Formula & Symmetry & System & Theory & Remark & Result \\
\hline
LiO$_4$RbY$_2$ & Cmcm, No. 63 & - & ML-DFT (r2SCAN) & - & electron effective mass 0.79 m_0 \\
C$_6$Ca$_2$Zr & C2/m, No. 12 & - & ML-DFT (r2SCAN) & - & formation enthalpy -0.21 eV per atom \\
HfO$_8$Zn$_6$ & Fm$\bar{3}$m, No. 225 & Zn$_{\mathrm{i}}$ migration, ion charge: 2, path: the easiest & ML-r²SCAN on a learned potential's paths & - & migration energy barrier 1.12 eV \\
film of Ti$_2$GaC(10$\bar{1}$0) on Si(111) & - & - & ML-r²SCAN+rVV10 & this method failed a lab check & work of separation per unit area 2.37 J m-2 \\
amorphous HfSiBO$_x$ (Hf:Si:B = 54:27:19) & - & - & ML-r²SCAN+rVV10 & a learned potential made the glass & formation energy E$_f$ -3.28 eV per atom \\
Ge/Si$_{1-x}$Ge$_x$ (x = 0.28125) interface, (110) orientation, at the in-plane lattice constant of AlAs & - & - & ML-HSE06+SOC & this method failed a lab check & valence band offset E$_v$(Ge) − E$_v$(Si$_{0.71875}$Ge$_{0.28125}$) 0.45 eV \\
Ni2GaSbO6 & R3 & - & ML-DFT (r2SCAN) & - & shear modulus 94 GPa \\
Al$_3$GaN$_4$ & R3m, No. 160 & - & ML-DFT (r2SCAN) & - & electron effective mass 0.30 m_0 \\
monolayer ZrS$_3$/ZrN(100) & - & - & ML-r²SCAN+rVV10 & - & W$_{ad}$ (unrelaxed) 2.98 J m-2 \\
GdSi$_2$ on GaSb(110) & - & - & ML-DFT (r2SCAN) & - & interfacial energy σ -0.13 J m-2 \\
monolayer GaS on ZrC(100) & - & - & ML-r²SCAN+rVV10 with HSE06 band edges & this method failed a lab check & Φ$_{Bn}$ 0.35 eV \\
Ba$_2$ZrO$_4$(001) covered by NaCl(110) & - & - & ML-r²SCAN+rVV10 with HSE06 band edges & - & valence band offset E$_v$(NaCl) − E$_v$(Ba$_2$ZrO$_4$) -1.63 eV \\
LiAg3 & I4/mmm & (110) surface & ML-DFT (r2SCAN) & - & energy of adsorption of COOH (r²SCAN meta-GGA) -1.08 eV \\
CaZn11 & I41/amd & - & ML-DFT (r2SCAN) & - & shear modulus 56 GPa \\
Ba$_3$Ga$_2$Rh$_7$ & R$\bar{3}$m, No. 166 & - & ML-DFT (r2SCAN) & - & Drude plasma energy ħΩ_p 2.64 eV \\
Y2CoAg3P4Rh2 & P-62m & - & ML-DFT (r2SCAN) & - & Drude plasma energy ħΩ_p 3.03 eV \\